{"formula": "triclinic PdPt4Zn", "sg": "No. 2", "xc": "ML-DFT-r2SCAN", "intrinsic resistivity at 300 K [μΩ-cm]": 30.9}
{"formula": "Sr2LaZn3InIr2", "sg": "R-3", "xc": "ML-DFT-r2SCAN", "intrinsic resistivity at 300 K [μΩ-cm]": 60}
{"formula": "orthorhombic La2CuSn2Bi2Rh", "sg": "No. 63", "xc": "ML-PBEsol + spin-orbit coupling", "intrinsic resistivity at 300 K [μΩ-cm]": 49}
{"formula": "tetragonal Pd2B", "sg": "No. 140", "xc": "ML-DFT-r2SCAN", "intrinsic resistivity at 300 K [μΩ-cm]": 9.8}
{"formula": "orthorhombic Ba6TiGa5Fe4Sn", "sg": "No. 38", "xc": "ML-DFT-r2SCAN", "intrinsic resistivity at 300 K [μΩ-cm]": 183}
{"formula": "tetragonal CrFe3Pd12", "sg": "No. 123", "xc": "ML-DFT-r2SCAN", "intrinsic resistivity at 300 K [μΩ-cm]": 11.8}
{"formula": "orthorhombic SmRh2B2C", "sg": "No. 26", "xc": "ML-DFT-r2SCAN", "intrinsic resistivity at 300 K [μΩ-cm]": 34.9}
{"formula": "tetragonal Zr3Zn7In2Cu6Rh2", "sg": "No. 131", "xc": "ML-DFT-r2SCAN", "intrinsic resistivity at 300 K [μΩ-cm]": 37.5}